Rough figures, taken from calculations and perturbed at random

- antiferrodistortive SrTiO3, F_O-H_i pair: approximate HSE06 (remark: sensitive to the host's soft mode; the perfect host can distort, which the reference lacks) binding energy (positive if they attract) (Fermi level at the conduction band's bottom) -0.38 eV
- bixbyite Y2O3, interstitial Fe atom with charge 0, unpaired electrons: 2: approximate HSE06 long-range migration barrier (in all three dimensions) 1.02 eV
- rock-salt MgO, one Ti atom in place of a host Mg atom paired with the Al_Mg substitutional defect at nearest-neighbour distance: approximate HSE06 pair binding energy at total charge +3 -0.63 eV
- zinc-blende AlAs, nearest-neighbor pair of interstitial H and C replacing an As atom: approximate HSE06 binding energy (positive if they attract) (C_As(-1) + H_i(-1) → C_As–H_i(-2)) -0.22 eV
- diamond cubic Si (Fd-3m), Au atom occupying a Si site paired with an In_Si substitution: approximate HSE06 complex binding energy for total charge +1 1.34 eV
- 4H-SiC, complex of a single Si atom replacing C and an interstitial N atom at nearest-neighbour separation: approximate HSE06 (remark: Si_C–N_i(0) is lower with its parts further apart; Si_C–N_i can rearrange into a lower defect; N_i can rearrange into a lower defect) neutral binding energy 0.89 eV
- monoclinic HfO2 (P21/c), Cu at an interstitial site adjacent to Al at a site normally held by Hf: approximate HSE06 binding energy (positive if they attract) (between neutral defects) 5.31 eV
- monoclinic Ga2O3, Sn on Ga's site next to Ti on Ga's site: approximate HSE06 binding energy with pair and constituents neutral 0.11 eV